Neural-network predictions for known or invented materials (not simulated directly):

RhCoLi$_{2}$F$_{12}$ (space group R$\bar{3}$)
functional: ML-r²SCAN
stiffness matrix element C$_{11}$: 49 GPa

MnCuGd$_{2}$O$_{6}$ (space group Cm)
functional: ML-r2SCAN+U
stiffness matrix element C$_{11}$: 253 GPa

Bi$_{4}$CrTi$_{3}$Te$_{12}$ (space group P6$_{3}$/mmc)
functional: ML-r²SCAN
stiffness matrix element C$_{11}$: 69 GPa

Ti$_{2}$Sc$_{2}$Ge$_{2}$C (space group C2/m)
functional: ML-r²SCAN
stiffness matrix element C$_{11}$: 225 GPa

Cu$_{3}$SrGe$_{2}$ (space group C2/m)
functional: ML-r²SCAN
stiffness matrix element C$_{11}$: 137 GPa

MnCuO$_{3}$ (space group Pnma)
functional: ML-r²SCAN
stiffness matrix element C$_{11}$: 329 GPa

Ni$_{6}$CaP (space group P4/mmm)
functional: ML-r²SCAN
stiffness matrix element C$_{11}$: 222 GPa

Ir$_{5}$Al$_{8}$Nb$_{3}$Sc$_{9}$Hf$_{24}$ (space group R3m)
functional: ML-r²SCAN
stiffness matrix element C$_{11}$: 201 GPa

Co$_{2}$Cu$_{7}$V$_{6}$O$_{24}$ (space group P$\bar{1}$)
functional: ML-r²SCAN
stiffness matrix element C$_{11}$: 171 GPa

Pt$_{3}$Co$_{4}$Sb (space group R$\bar{3}$m)
functional: ML-r²SCAN
stiffness matrix element C$_{11}$: 310 GPa

Sn$_{3}$Ir$_{4}$HfY$_{2}$ (space group P$\bar{4}$m2)
functional: ML-r²SCAN
stiffness matrix element C$_{11}$: 173 GPa

Ru$_{3}$IrSc$_{4}$ (space group P4/mmm)
functional: ML-r²SCAN
stiffness matrix element C$_{11}$: 280 GPa